# Neural-network predictions

ML-r2SCAN with HSE06 band edges run on copper zinc indium sulfide (CuZn2InS4) in I-42m, tetragonal, substitutional F impurity at the S site (FS), growth conditions most conducive to defect formation (remark: further charges may be stable) finished: formation energy with the Fermi level at midgap = 1.2 eV
ML-DFT (r2SCAN) run on scandium bismuth sulfide (ScBiS3) in P21/c, monoclinic, (100) surface finished: E_vac − E_VBM = 5.6 eV
ML-r2SCAN+U run on As4O14SrV2 in P21, monoclinic, neutral vacant Sr site (Va_Sr), at the Sr-rich extreme finished: E_f = 8.8 eV
ML-HSEsol run on potassium plumbite in Cmcm, orthorhombic finished: E_form = -1.3 eV per atom
ML-HSE06+D3 run on Bi3TeSe2 in P-3m1 finished: estimated bandgap = 0.0 eV
ML-r2SCAN+rVV10 run on Cd(0001) deposited on TiB(101) (FeB type) (remark: this method failed a lab check) finished: work of separation W_sep = 2.0 J m⁻²
ML-HSE06 with spin–orbit coupling run on interface of InGaAs (37.5% In) with InAs0.125P0.5Sb0.375 on a (001) InAs substrate (remark: this method failed a lab check) finished: conduction-band offset (InAs0.125P0.5Sb0.375 minus In0.375Ga0.625As) = 0.3 eV
ML-DFT (r2SCAN) run on Ge3Hf2Ru6Te5W4 in P1, triclinic, temperature: 300 finished: isotropic average of the lattice thermal conductivity tensor at 300 K without isotopic disorder (phonon Boltzmann equation, r2SCAN meta-GGA) = 9 W/(m·K)
ML-r2SCAN+rVV10 run on Ca(111) deposited on AlF3(11−20) (rhombohedral trifluoride type) (remark: this method failed a lab check) finished: work of separation W_sep = 1.2 J m⁻²
ML-HSE06 with spin–orbit coupling run on In0.1875Al0.5Ga0.3125P/GaP on GaP(001) (remark: this method failed a lab check) finished: conduction-band offset (GaP minus In0.1875Al0.5Ga0.3125P) = 0.3 eV
an ML model of a learned potential run on amorphous germanium-silicon-arsenic-selenium-sulfur (16 at.% Ge, 14 at.% Si, 7 at.% As, 39 at.% Se and 24 at.% S) finished: mass per unit volume = 3.2 g/cm^3
ML-r2SCAN with hybrid band edges run on 4H-SiC–amorphous Sn2P2O9 interface (remark: a learned potential made the glass; this method failed a lab check) finished: conduction band offset (barrier for electrons) = 0.3 eV
ML-r2SCAN+rVV10 run on amorphous Ge21.7B6.9Si5.9O65.5 (remark: a learned potential made the glass) finished: formation energy per atom = -2.1 eV per atom
an ML model of a learned potential run on amorphous As25Sb15Se9Te35S16 finished: mass per unit volume = 5.0 g/cm^3
ML-r2SCAN+U run on CaYNiTaO6 in P21 (remark: without LO-TO splitting) finished: ω_max(Γ) = 792 cm⁻¹
an ML model of a dielectric-dependent hybrid with spin–orbit coupling run on β-Al1.25Ga0.75O3/β-Al1.5Ga0.5O3 on β-Al1.25In0.25Ga0.5O3(001) (remark: this method failed a lab check) finished: valence-band offset (β-Al1.25Ga0.75O3 minus β-Al1.5Ga0.5O3) = 0.1 eV
ML-DFT (r2SCAN) run on fcc elemental rhodium, dilute Ga impurity finished: solution energy referenced to the solute's elemental chemical potential = -1.2 eV
ML-r2SCAN+rVV10 run on strontium zinc antimonide (Sr2ZnSb2) in C2, monoclinic finished: isotropic average of the lattice thermal conductivity tensor at 300 K without isotopic disorder (phonon Boltzmann equation, r2SCAN meta-GGA) = 1.2 W/(m·K)
ML-r2SCAN+U run on strontium titanium molybdenum oxide (Sr2TiMoO6) in P21/m, monoclinic (remark: without LO-TO splitting) finished: ω_max(Γ) = 818 cm⁻¹
ML-r2SCAN+rVV10 with HSE06 band edges run on Cu(001) on CaF2(110) (fluorite structure) finished: Schottky barrier height for electrons = 4.2 eV
ML-DFT (r2SCAN) run on vanadium tungsten rhenium sulfide (VWReS6) in P63/m, hexagonal, (11-20) surface, from the bulk band edges finished: E_vac − E_VBM = 5.4 eV
ML-DFT (r2SCAN) run on bcc wolfram, dilute Al impurity finished: solution energy referenced to the solute's elemental chemical potential = 0.0 eV
ML-r2SCAN+rVV10 with HSE06 band edges run on film of fcc Co(100) on hexagonal GaN(11-20) (remark: this method failed a lab check) finished: Schottky barrier height for electrons = 1.2 eV
ML-hybrid DFT (HSE06) run on bismuth cobalt sulfide (Bi4CoS7) in C2/m, monoclinic finished: optical permittivity ε_opt = 11
ML-r2SCAN+rVV10 run on copper vanadium telluride in P-43m, cubic, (100) surface, from the bulk band edges finished: E_vac − E_VBM = 4.3 eV
ML-r2SCAN+rVV10 run on Cr2I2PoS in P21/m, monoclinic, (001) surface finished: surface energy = 0.1 J m⁻²
ML-r2SCAN with HSE06 band edges run on Er3Si5 on 6H-SiC(0001) (remark: this method failed a lab check; 4f levels left out) finished: Schottky barrier height for electrons = 1.0 eV
ML-DFT (r2SCAN) run on rubidium lanthanum oxide (Rb3LaO3) in P213, cubic finished: optical permittivity ε_opt = 3.1
ML-r2SCAN+rVV10 run on gallium tin chloride (GaSnCl3) in R-3, rhombohedral, (11-23) surface finished: surface energy = 0.1 J m⁻²
ML-DFT (PBEsol) run on Al2V10SnMo24W3 in P1 finished: resistivity ρ at 300 K = 22 μΩ·cm
ML-r2SCAN+rVV10 with HSE06 band edges run on Fm-3m Na2Se(111) on I4/mcm RbN3(100) finished: valence-band offset (Na2Se minus RbN3) = 1.4 eV
ML-DFT (r2SCAN) run on V2WTa in Fm-3m, (110) surface finished: work function Φ = 4.8 eV